Predictions of a model fitted to DFT for materials that may not exist.

- RuSeS [Pca21], (010) surface: ML-DFT-r2SCAN E<sub>vac</sub> − E<sub>VBM</sub> 5.10 eV
- triclinic PtSI<sub>2</sub>(001) [P-1]: ML-r2SCAN+rVV10 E<sub>vac</sub> − E<sub>VBM</sub> 5.74 eV
- trigonal GeS<sub>2</sub>(10-12) [P-3m1]: ML-r2SCAN+rVV10 E<sub>vac</sub> − E<sub>VBM</sub> 6.32 eV
- tetragonal AlLiS<sub>2</sub>(112) [P-4m2]: ML-r2SCAN+rVV10 E<sub>vac</sub> − E<sub>VBM</sub> 6.45 eV
- Fr2NaMoI6 [Fm-3m], (110) surface: ML-DFT-r2SCAN E<sub>vac</sub> − E<sub>VBM</sub> 5.81 eV
- Ga2O3 [Ia-3], (111) surface: ML-r2SCAN+U E<sub>vac</sub> − E<sub>VBM</sub> 7.25 eV
- monoclinic WTm<sub>2</sub>O<sub>6</sub>(221) [C2/c]: ML-DFT-r2SCAN (remark: 4f levels left out) E<sub>vac</sub> − E<sub>VBM</sub> 6.78 eV
- monoclinic TaBeYO<sub>5</sub>(100) [C2/c]: ML-DFT-r2SCAN E<sub>vac</sub> − E<sub>VBM</sub> 6.51 eV
- monoclinic Pd<sub>2</sub>O<sub>3</sub>Se(20-1) [P2<sub>1</sub>]: ML-r2SCAN+rVV10 E<sub>vac</sub> − E<sub>VBM</sub> 5.53 eV
- Mg3Zn12SnS16 [I-43m], (110) surface: ML-DFT-r2SCAN E<sub>vac</sub> − E<sub>VBM</sub> 5.59 eV
- tetragonal CsHBr<sub>2</sub>(301) [I4/mcm]: ML-DFT-r2SCAN E<sub>vac</sub> − E<sub>VBM</sub> 6.44 eV
- LuCuSe2 [Pnma], (101) surface: ML-DFT-r2SCAN E<sub>vac</sub> − E<sub>VBM</sub> 4.97 eV